A fitted model's guesses for real and hypothetical materials (not first-principles results)

ML-RPBE run on (100)-oriented cubic PdAsSe surface [P213] finished: OOH adsorption energy (RPBE) = 3.8 eV
an ML model of the study of adsorption in HSE06+D4 (starting from r²SCAN's structures) run on Fe5Si2B [I4/mcm], (100) surface finished: HSE06-D4 adsorption energy of CO = -2.0 eV
ML-DFT-r2SCAN run on (001)-oriented tetragonal Os4PtCr5 surface [P4/mmm] finished: meta-GGA (r2SCAN) adsorption energy for *F = -0.4 eV
ML-RPBE run on (012)-oriented orthorhombic WNiPt surface [Pnma] finished: H adsorption energy (RPBE) = -0.6 eV
ML-RPBE run on (011)-oriented wurtzite-derived Zn3WN4 surface finished: N adsorption energy (RPBE) = 2.6 eV
an ML model of the study of adsorption in HSE06+D4 (starting from r²SCAN's structures) run on (112)-oriented orthorhombic Hf4As5 surface [Pmm2] finished: O adsorption energy (HSE06+D4) = -1.6 eV
ML-RPBE run on (0001)-oriented trigonal Hf6PbO surface [P-31c] finished: H adsorption energy (RPBE) = -1.0 eV
ML-RPBE run on (111)-oriented orthorhombic Ac3Ge5 surface [Cmcm] finished: H adsorption energy (RPBE) = -0.1 eV